Values estimated by a neural network for materials that may not exist:

formula, space group, system, theory, formation energy [eV]
monoclinic Ba2NbN3, C2/c, "point defect V(Nb) (q = 0), Nb-rich", ML-r²SCAN, 7.60
cubic Cd4OSe3, P-43m, "point defect V(Cd) (q = 0), Cd-rich", ML-r²SCAN+rVV10, 3.12
Cr9C7N2, P-6m2, "neutral N vacancy, N-rich", ML-r²SCAN, 2.47
rhombohedral Ca2Hf7O16, R-3, "point defect V(Hf) (q = 0), Hf-rich", ML-r²SCAN, 15.18
orthorhombic BaCuSn2, Cmcm, "point defect V(Cu) (q = 0), Cu-rich", ML-r²SCAN, 0.48
triclinic TbY2CuO6, P1, "point defect V(O) (q = 0), O-rich", ML-r²SCAN, 2.07
Sr2RhP4, I41/acd, "neutral Rh vacancy, Rh-rich", ML-r²SCAN, 2.28
rhombohedral TmOBr, R-3m, "point defect V(O) (q = 0), O-rich", ML-r²SCAN, 7.00
cubic Ga2GeTe, I213, "point defect V(Te) (q = 0), Te-rich", ML-r²SCAN+rVV10, 3.20
tetragonal RhFe3Al4, P4/mmm, "point defect V(Fe) (q = 0), Fe-rich", ML-r²SCAN, 0.72
monoclinic Sr5W3O14, P21/c, "point defect V(Sr) (q = 0), Sr-rich", ML-r²SCAN+U, 9.19
monoclinic Co3Cu7, C2/m, "point defect V(Co) (q = 0), Co-rich", ML-r²SCAN, 1.08